Properties predicted by machine learning for possibly hypothetical materials (not first-principles results)

crystal	symmetry	case	functional	remark	result
P212121 BeO2H2(011) on I4/mmm SrO2(001)	-	-	ML-r²SCAN+rVV10	this method failed a lab check	ideal work of separation 0.51 J/m²
Ba7Sc2Ga23Pt8	I4/mmm	-	ML-r2SCAN	-	unscreened plasma frequency 2.58 eV
amorphous SiO2/HfO2 with an oxide layer of 50% Na and 50% Mo	-	-	ML-r2SCAN	a learned potential made the glass; this method failed a lab check; the HfO2 is largely crystalline	Vth shift -1.106 V
LiAc3Ti2O9	No. 164	-	ML-HSE06	-	predicted band gap 4.32 eV
LiHg2GaTe4	I-4	-	ML-r²SCAN+rVV10	-	formation enthalpy -0.44 eV/atom
amorphous Ge19Si18As25Te22Se16	-	-	ML-r²SCAN+D3	a learned potential made the glass	predicted band gap excluding tail states 1.29 eV
CaCr2F10	No. 5	-	ML-HSE06	-	predicted band gap 3.24 eV
Ca8SnGe3Se12	No. 92	-	ML-G0W0 with spin-orbit coupling	-	predicted band gap 1.67 eV
Fe72Ga4B24 glass	-	-	ML-r2SCAN	a learned potential made the glass	density (d) 7.29 g/cm^3
PbTi2CuO6	No. 146	-	ML-r2SCAN	without LO-TO splitting	highest Γ-point phonon frequency 720 cm^-1
Al2TiO5 (aluminium titanate)	No. 36	-	ML-r2SCAN	-	static k value 15.0
Zn4Se3S	Pmn21	temperature: 300	ML-r2SCAN	-	average lattice thermal conductivity κL at room temperature without isotope scattering (Boltzmann transport equation, r2SCAN) 16.1 W/mK
TaNb2Be2(001) surface	No. 63	-	ML-r2SCAN	-	electron work function 4.33 eV
amorphous Pt oxynitride with 73% N	-	-	ML-r²SCAN+rVV10	a learned potential made the glass	density (d) 9.75 g/cm^3
WS2 monolayer channel with a La2Sn2O7 dielectric	-	-	ML-r²SCAN with hybrid band edges	a learned potential made the glass; this method failed a lab check	conduction-band offset ΔEc (La2Sn2O7 relative to WS2) 1.03 eV
amorphous Ge48In17Se28Te7	-	-	ML-r²SCAN+rVV10	a learned potential made the glass	Young's modulus (Y) 45.0 GPa